At the ML-r2SCAN+rVV10 level, Y6IrSb2 (space group P-62m) shows an elastic constant (C12) of 52 GPa.

At the ML-DFT-r2SCAN level, ordered SrFeSi0.25Ge0.75 (space group P4/nmm, tetragonal) shows an elastic constant (C12) of 20 GPa.

According to ML-DFT-r2SCAN, Sr5Ag2O8 (space group I4/mmm, tetragonal) has an elastic constant (C12) of 99 GPa.

According to ML-DFT-r2SCAN, La2CuGe2 (space group C2/m, monoclinic) has an elastic constant (C12) of 46 GPa.

At the ML-r2SCAN+rVV10 level, Zr6MnAs2 (space group P2/m, monoclinic) shows an elastic constant (C12) of 82 GPa.

According to ML-DFT-r2SCAN, Au2Ir3 (space group P63/mmc) has an elastic constant (C12) of 206 GPa.

At the ML-DFT-r2SCAN level, TmAg2Sn (space group Fm-3m, cubic) shows an elastic constant (C12) of 88 GPa.

According to ML-DFT-r2SCAN, Al14Cu3Ni3W2 (space group I4_1/amd, tetragonal) has an elastic constant (C12) of 86 GPa.